Machine-learning estimates, not calculations

Ru_Si with a neighbouring V_Si in charge state -2 in SiC (3C) was studied in ML-estimated HSE06, where its energy barrier for diffusion (excluding formation) equals 4.22 eV. Within estimated r2SCAN, interstitial B diffusion in LiTaO3 (R3c) (rhombohedral, charge -1) is found to have a migration energy of 1.26 eV. Within ML-predicted r2SCAN, sulfur migration by the vacancy mechanism in ZnTe (F-43m) (zinc-blende, on Te's site, paired with a vacancy of Te, charge +2) is found to have a migration barrier of 1.44 eV. Ga on interstitial sites in charge state +1 in WSe2 (P63/mmc) (bulk 2H) was studied in estimated r2SCAN, where its diffusion barrier equals 1.34 eV. Mobile interstitial Ta [+2] in CaF2 (fluorite-type) was studied in ML-estimated r2SCAN, where its migration enthalpy equals 2.2 eV.